Estimates for ideal, clean interfaces

Crystal & Functional & Work of separation [J/m²] \\
\hline
Fm-3m YH2(111) on I4/mmm Mn2Au(001) & estimated r2SCAN+rVV10 & 1.98 \\